Ta2Co/AlGaSb2(001) metal-semiconductor junction | ML-r2SCAN | interfacial energy: 0.82 J m-2
cubic HfO2(111) covered by trigonal TiTe2(0001) | ML-r2SCAN+rVV10 with HSE06 band edges (remark: this method failed a lab check) | n-type barrier height: 2.81 eV